Machine-learning estimates, not calculations

estimated HSE06 run on monoclinic HfO2, 1NN complex of an extra F atom between lattice sites with the Li_i defect (remark: shallow levels aren't counted) finished: ε(+1/0) referenced to the valence band edge = 1.04 eV